ML-r2SCAN+D3 gives a-As45Ge12Se27Te16 (remark: a learned potential made the glass) a form. energy of 0.03 eV per atom. ML-r2SCAN+rVV10 predicts that amorphous 81.7ZrO2-18.3Ga2O3 (mol%) (remark: a learned potential made the glass) has an E-modulus of 133 GPa. ML-r2SCAN+rVV10 gives amorphous 94SiO2-6SrO (mol%) (remark: a learned potential made the glass) an energy of formation from the elements of -3.00 eV per atom. ML-r2SCAN+U gives orthorhombic TiHf5Ba6O18 (Aea2, #41) a formation enthalpy of -3.66 eV per atom. ML-r2SCAN predicts that a dilute Ge dopant in bcc Mo has a dissolution energy from the elemental solute of -0.04 eV. ML-r2SCAN predicts that monoclinic Sn3Ni4Zn4Ge (Cm, #8) has a rigidity modulus of 43.5 GPa. ML-r2SCAN+rVV10 gives a Pb(100) contact to 1L PtTe2 a Wad (unrelaxed) of 0.49 J/m^2. ML-HSE06 predicts that rhombohedral La4OCl2 (R-3m, #166) has an estimated energy gap of 0.00 eV. ML-r2SCAN+rVV10 with HSE06 band edges predicts that the interface between Ni(001) and olivine-type Mg2SiO4(100) has an Ec − EF at the interface of 3.33 eV. ML-r2SCAN+rVV10 predicts that BAs(110) on a CsCl(110) substrate (remark: this method failed a lab check) has a work per unit area to separate the interface into two free surfaces of 0.22 J/m^2. ML-r2SCAN gives orthorhombic Tm2BaO4 (Cmcm, #63) an ion-clamped dielectric constant (r²SCAN) of 3.99. ML-r2SCAN predicts that amorphous W oxide (remark: a learned potential made the glass) has a static dielectric constant ε0 of 12.6. ML-r2SCAN+U predicts that MgNiO2 (Pmmn) has a CBM effective mass of 3.1 m0. ML-r2SCAN gives a (010)-oriented surface of orthorhombic Cu2Mg5Sr (Immm, #71) a work function φ of 3.31 eV. ML-r2SCAN+rVV10 with HSE06 band edges gives the interface between Cu(001) and X1 oxyorthosilicate-type La2SiO5(100) an Ec − EF at the interface of 2.60 eV. ML-r2SCAN+U gives tetragonal Yb3YBa2O8 (P4/mmm, #123) (remark: without LO-TO splitting) a maximum zone-center phonon frequency (no LO-TO splitting) of 620 cm^-1. an ML model of a dielectric-dependent hybrid with spin–orbit coupling predicts that the β-Ga1.5Al0.5O3/β-In0.25Al0.75GaO3 interface on a (001) β-Al0.25Ga1.75O3 substrate (remark: this method failed a lab check) has a valence band step from β-Al0.75In0.25GaO3 to β-Al0.5Ga1.5O3 of 0.05 eV. ML-r2SCAN with HSE06's shift predicts that amorphous 47SnO2-22GeO2-17WO3-14ZnO (mol%) (remark: a learned potential made the glass; this method failed a lab check) has an estimated band gap energy by the Tauc method of 3.47 eV. ML-r2SCAN predicts that Au2Sb (P21/m) has a direction-averaged coefficient of linear thermal expansion (CLTE) at 300 K of 17.9 ppm/K. ML-r2SCAN gives tetragonal Ga9AgSc2 (P4/mmm, #123) a Drude plasma energy ħΩ_p of 5.54 eV. ML-rev-vdW-DF2 predicts that a (100)-oriented surface of monoclinic ZrSe5 (C2/m, #12) has a work function φ of 5.46 eV. ML-HSE06 predicts that the (010) surface of K2GeCl6 (P21/c) (from the bulk band edges) has a valence band maximum below the vacuum level of 8.22 eV. ML-HSE06 predicts that monoclinic Sn5Ba2Si3O18 (Cc, #9) has an electronic dielectric constant of 3.18. ML-r2SCAN+rVV10 gives amorphous 49ZnO-19GeO2-19WO3-13SiO2 (mol%) (remark: a learned potential made the glass) a dens. of 5.15 g cm⁻³. ML-r2SCAN gives YPd2S4 (P-1) a mean κ_lat at 300 K with no phonon–isotope scattering (r2SCAN phonon BTE) of 3.8 W m⁻¹ K⁻¹. ML-HSE06 gives a Zn dopant on a Ga site in cubic GaSb (F-43m, #216) (remark: further charges may be stable) a (+1/0) CTL above the VBM of 0.01 eV. an ML model of the study of adsorption in HSE06+D4 (starting from r2SCAN+rVV10's structures) predicts that a (001)-oriented surface of tetragonal In2ZnS4 (I-42m, #121) has a ΔE_ads(CO) at the HSE06-D4 level of -0.31 eV. ML-r2SCAN predicts that tetragonal Cu5ZrMg6Te3O12 (P-4m2, #115) has a rigidity modulus of 54 GPa. ML-r2SCAN with HSE06's shift gives amorphous 67.5SiO2-32.5Y2O3 (mol%) (remark: a learned potential made the glass; this method failed a lab check) an estimated band gap energy by the Tauc method of 6.30 eV. ML-r2SCAN predicts that monoclinic AgCu10ScAs2 (P2/m, #10) has a rigidity modulus of 40.7 GPa. ML-evGW0 predicts that orthorhombic Mo2Re3NaO11 (Pnma, #62) has an estimated energy gap of 1.28 eV. ML-r2SCAN gives tetragonal Ca2Mg4Sc4SiPt4 (P4/mbm, #127) a formation enthalpy of -0.82 eV per atom.